Machine-learning estimates, not calculations

According to ML-estimated r²SCAN+rVV10, the TaSi2(10-10) (P6_422)/Sn(100) (I4_1/amd) interface has a work of separation of 2.1 J/m².
At the ML-estimated r²SCAN+rVV10 level, the Sn(100) (I4_1/amd)/CsAu(110) (Pm-3m) interface (remark: this method failed a lab check: work of separation) shows a work of separation of 0.7 J/m².
According to ML-estimated r²SCAN+rVV10, the Pt6Si5(001) (P2_1/m)/C(0001) (P6_3/mmc) interface has a work of separation of 0.5 J/m².
At the ML-estimated r²SCAN+rVV10 level, I4/mmm BaO2(001) on F-43m AlP(100) shows a work of separation of 1.3 J/m².
At the ML-estimated r²SCAN+rVV10 level, the Hf(10-10) (P6_3/mmc)/InBi(001) (P4/nmm) interface shows a work of separation of 2 J/m².
According to ML-estimated r²SCAN+rVV10, P63/mcm Y5Si3(10-10) on P4/nmm AgLaOS(102) (remark: this method failed a lab check: work of separation) has a work of separation of 2.2 J/m².
According to ML-estimated r²SCAN+rVV10, the Nb3Si2(110) (P4/mbm)/BaCl2(100) (Pnma) interface (remark: this method failed a lab check: work of separation) has a work of separation of 1 J/m².
According to ML-estimated r²SCAN+rVV10, Pnma Nb2C(100) on Pmmn Cu3Al(100) has a work of separation of 3.1 J/m².
At the ML-estimated r²SCAN+rVV10 level, Im-3m Li(110) on Fm-3m Al(111) shows a work of separation of 1.5 J/m².
According to ML-estimated r²SCAN+rVV10, the Al(001)–W-terminated W2B(001) (CuAl2 type) interface (remark: this method has passed no lab check, and failed one on pairs that react) has a work of separation of 4.4 J/m².
According to ML-estimated r²SCAN+rVV10, P63/mmc Hf(0001) on Fm-3m PbS(100) (remark: this method failed a lab check: work of separation) has a work of separation of 3 J/m².
At the ML-estimated r²SCAN+rVV10 level, the Pt2B(10-10) (P6_3/mmc)/Be(0001) (P6_3/mmc) interface shows a work of separation of 3.4 J/m².